Properties predicted by machine learning for known or invented materials (not first-principles results):

P6_3/mmc AuSn(10-11)/P6_3/mmc MoSe2(0001) interface / ML-r2SCAN+rVV10 (remark: this method failed a lab check) / interfacial work of separation 0.49 J/m2